These calculated values have been blurred a little, so none is exact.

What does approximate r2SCAN+rVV10 with HSE06 band edges give for the hole barrier from Rb2PtS2 into ZrO2 of Immm Rb2PtS2(011) on top of Fm-3m ZrO2(111)? about 3.38 eV.
For the ΔΦ_Bn for interstitial C in an amorphous Ti0.50(Si,Ge)0.50 contact film on Si0.5Ge0.5 (site 3, 1 Ti and 2 Ge neighbors, sample 4), the approximate r2SCAN (VASP, relaxed, k points: 4) value is 0.08 eV.
In the case of migration of the Ca_Al–V_Al pair in corundum aluminium oxide (#167, q=-4) (remark: 2 of the search's elastic bands or relaxations gave no result, which could hide a lower path; The guest and the vacancy have formal charges of one sign, so they may repel, and be kept together only by the definition), the E_m in the (0 0 1) plane from approximate r2SCAN is 2.57 eV.
Using approximate r2SCAN, we find that the charge-state transition level (0/−) referenced to the VBM for Ca on Hf's site next to Y on Hf's site in monoclinic HfO2 (P21/c) (remark: the host may rearrange around Ca_Hf–Y_Hf(0); the host may rearrange around Ca_Hf–Y_Hf(-1)) is 0.13 eV.
For Sb substituting for Ge in plane 3 at the interface of amorphous Ti0.33(Si,Ge)0.67 on Si0.5Ge0.5 (site 4, with 1 Ti, 1 Ge and 3 Si neighbors, sample 4), we find the approximate r2SCAN (VASP, relaxed, k points: 4, spin orbit: False) segregation energy E_seg from the bulk to be -0.30 eV.
Approximate r2SCAN predicts the change in the band offsets of In0.25Ga0.75N relative to GaN for B incorporated on Ga or In sites at the In0.25Ga0.75N/GaN(0001) heterojunction interface (2.85×10¹⁴ cm⁻²) to be -0.1 eV.
At the approximate r2SCAN level, the migration energy along [1 1 0] for migration of the H interstitial in C54 titanium disilicide (#70) is 0.28 eV.
The value we adopt for the approximate HSE06 metastable charge-state transition level (2+/+) under the CBM of La on Zr's site next to N on O's site in monoclinic ZrO2 (P21/c) is about 3.61 eV.
If approximate PBE0 is used for C incorporated on the N sublattice in beta-trisilicon tetranitride, the resulting charge-state transition level (+/0) referenced to the VBM is 1.72 eV.
For a system consisting of R3m BaTiO3(11-20) on top of Cm AlGa3N4(010) [wurtzite (11-20)], the approximate r2SCAN+rVV10 with HSE06 band edges electron barrier from AlGa3N4 into BaTiO3 is about -2.25 eV.
The entry for a Σ5(210) grain boundary in Rh with B in hole 1 and P for its roomy atom records the approximate r2SCAN (VASP, on a learned potential's structure, grain ang: 14, mesh ang: 32, relaxed ang: 9) GB segregation energy E_seg per defect as about -1.55 eV.
We consider Li as an interstitial at the interface of Si0.5Ge0.5 on Si(111) (1.95×10¹⁴ per cm²) (remark: the alloy is an ordered stand-in), for which the approximate HSE06 energy of segregation to the interface from within Si0.5Ge0.5 is about 0.1 eV.
With approximate HSE06 with spin–orbit coupling, the hole barrier from AlAs0.875Sb0.125 into GaAs for the junction between AlAsSb (Sb content 12.5%) and GaAs on GaAs(110) is about -0.4 eV.
